Estimates, from a fitted model

Columns: ML-estimated static dielectric constant; ML-estimated atomic volume [Å³ per atom]; ML-estimated E_g [electron volts]
silver tantalum niobium oxide AgTa0.7Nb0.3O3: 360, 12.2, 2.92
BaZr0.9Sn0.1Si3O9: 8, 14.2, 6.38
barium lutetium niobium oxide Ba2LuNbO6: 38, 14.7, 3.80
Sr2Si3Te2O14: 8, 13.1, 4.74
hafnium pyrophosphate (HfP2O7): 7.8, 14.2, 7.00
calcium strontium titanium oxide Ca2SrTi2O7: 130, 12.2, 3.45
Zn2MgGe2O7 [P-421m]: 8, 12.9, 4.86
lead zirconium titanium oxide PbZr0.07Ti0.93O3 [P4mm]: 140, 13.0, 3.63
magnesium niobium scandium oxide Mg2NbScO6: 17, 10.9, 4.43
SrNd2O4: 22, 15.9, 4.87
Zn0.36Mn0.64O [Fm-3m]: 19, 10.9, 3.47
strontium hafnium titanium oxide SrHf0.39Ti0.61O3: 80, 12.6, 3.37
MgNdSbO: 22, 22, 1.53
Sr2NiGe2O7: 9, 14.7, 4.02
Mg2I8O: 6.1, 40, 1.89
lanthanum calcium manganese oxide La0.2Ca0.8MnO3: 30, 10.7, 1.53